README: all listed values are machine-learned estimates of what the stated method would give and should not be cited as calculations or measurements. Some random noise has been added.

For a single Te atom replacing Si at an interface site in the Ti3Sb/SiGe(001) stack (remark: an idealized interface), we find the ML-predicted r2SCAN dopant segregation energy (best interface site relative to the semiconductor interior, negative if the interface is preferred) to be about -2.3 eV.
Next is P on the Si sublattice at the interface between K and SiGe(110) (remark: an idealized interface), where ML-predicted r2SCAN puts the solute segregation energy (energy with the dopant at its preferred interface site less that with it in the semiconductor) at about -1.97 eV.
[ML-predicted HSE06] The pair dissociation energy (energy needed to split the neutral pair into isolated neutral defects) for the nearest-neighbour configuration of one vanadium atom in place of a host Si atom and an extra H atom between lattice sites in α-quartz SiO2 is 1.3 eV.
Using ML-predicted HSE06, we find that the interstitial trapping energy for a single Co interstitial attached to the dopant-decorated vacancy Si4V in germanium (remark: all defects neutral) is about 4.4 eV.
The ML-predicted r2SCAN functional places the work of adhesion (energy per area to part the interface into relaxed surfaces, leaving the impurity where the energy is lower) for an interface holding 8.2 F atoms per square nanometre between Cr(110) and HfO2(111) (baddeleyite structure) (remark: not checked against measurements) at 1.33 J/m².
The short answer is that the ML-predicted HSE06 binding energy (drop in energy from two distant neutral defects to one neutral pair) for a complex of an interstitial H atom and the Nb_La substitutional defect at nearest-neighbour separation in rhombohedral LaAlO3 is 2.5 eV.
Entry for an overlayer of Pd(001) on HfO2(-111) (baddeleyite structure) with an amount of F equivalent to 0.17 ML at the buried interface (remark: this method failed a lab check: a work of adhesion's change between two substrates): ML-predicted r2SCAN+rVV10 relaxed separation work = 1.35 J/m2.
